Compound, Space group, Case, Functional, Surface energy γ [J/m^2]
Ba6Cd2Ga6Te15S2, P212121, (120) surface, ML-r²SCAN+rVV10, 0.49